{"compound": "Ca1 Li1 S1 Se2 Y1", "space_group": "P-1, No. 2", "method": "ML-HSE06 hybrid DFT", "αel [Å³ per formula unit]": 19}
{"compound": "TiGe2F9", "space_group": "P-1", "method": "ML-r2SCAN+U", "Pugh's ratio B/G": 1.21}
{"compound": "InRbSeO", "space_group": "R3m", "method": "ML-r2SCAN+rVV10 and r2SCAN", "effective LO phonon energy ħω_LO [meV]": 31}
{"compound": "Ba2 Ga3 Ge3 Mg3", "space_group": "P-62m, No. 189", "method": "ML-r2SCAN meta-GGA", "imaginary dielectric function ε2 (interband only) at 2 eV": 25}
{"compound": "N3 Zr1", "space_group": "Immm, No. 71", "method": "ML-r2SCAN meta-GGA", "C13 [GPa]": 89}
{"compound": "ZrNi8", "space_group": "P6/mmm", "method": "ML-r2SCAN meta-GGA", "ωp,min [eV]": 3.7}
{"compound": "Ge14 Sm1 V15 W1", "space_group": "P-1, No. 2", "method": "ML-r2SCAN meta-GGA", "inverse volume compressibility [GPa]": 146}
{"compound": "As3 Co1 Ir4 La2", "space_group": "P-4m2, No. 115", "method": "ML-r2SCAN meta-GGA", "N(EF) [per eV per atom]": 0.40}
{"compound": "Rh4 Sc3 Te4 Y1", "space_group": "P-43m, No. 215", "system": "300 K", "method": "ML-r2SCAN+rVV10", "median mean free path of heat carriers [nm]": 40}
{"compound": "MgZrPt2Ir2", "space_group": "P-3m1", "method": "ML-r2SCAN meta-GGA", "resistivity–mean free path product (ρλ) [×10⁻¹⁶ Ω m²]": 13}
{"compound": "Cl6 Dy1 Fe1 Tl1", "space_group": "C2, No. 5", "method": "ML-r2SCAN+U+rVV10 shifted to the HSE06 gap", "remark": "4f levels left out", "predicted absorption edge offset above Eg [eV]": 0.63}
{"compound": "Ag2 Cr1 Mn1 O6", "space_group": "P-1, No. 2", "method": "ML-r2SCAN+U and HSE06", "reflectance in the transparent region below the gap": 0.20}
{"compound": "Cu1 La8 Y2", "space_group": "F-43m, No. 216", "method": "ML-r2SCAN meta-GGA", "imaginary dielectric function ε2 (interband only) at 1 eV": 57}
{"compound": "Hg1 Se3 Sr2", "space_group": "Cc, No. 9", "method": "ML-r2SCAN+rVV10 and PBEsol+U", "double refraction": 0.10}
{"compound": "Co5 Mg12 Sn31", "space_group": "C2, No. 5", "method": "ML-r2SCAN meta-GGA", "Js [T]": 0.01}
{"compound": "Ba1 Ni2 Pd3", "space_group": "P6/mmm, No. 191", "method": "ML-r2SCAN meta-GGA", "solar absorptance αs (opaque) [%]": 41}
{"compound": "Ca1 S3 Sr1 Zn1", "space_group": "Cm, No. 8", "method": "ML-r2SCAN+rVV10", "zero-point vibrational energy (ZPVE) [meV atom⁻¹]": 35}
{"compound": "C20H13Br2P", "space_group": "P-1, No. 2", "method": "ML-r2SCAN shifted to the HSE06 gap + spin-orbit coupling", "birefringence in the long-wavelength limit": 0.3}
{"compound": "B5 H7 N3", "space_group": "P2_12_12_1, No. 19", "method": "ML-r2SCAN+rVV10", "energy separation between the two highest valence bands [eV]": 0.00}
{"compound": "Al10 Ba2 Se17", "space_group": "R-3c, No. 167", "method": "ML-r2SCAN meta-GGA", "effective LO phonon energy ħω_LO [meV]": 21}
{"compound": "Rh4Zn2BaGe", "space_group": "P4/mmm", "method": "ML-r2SCAN meta-GGA", "ωp,min [eV]": 3.4}
{"compound": "Tm2V2O7 pyrochlore", "method": "ML-r2SCAN+U", "electron DOS effective mass [m_0]": 0.9}
{"compound": "Ni1 O5 Sb2 Zn1", "space_group": "P-1, No. 2", "method": "ML-r2SCAN+U", "predicted Eg (direct) [eV]": 2.7}
{"compound": "Fe5 Ge3 Y1", "space_group": "P4/mmm, No. 123", "method": "ML-r2SCAN meta-GGA", "largest site-resolved magnetic moment [Bohr magnetons]": 2.9}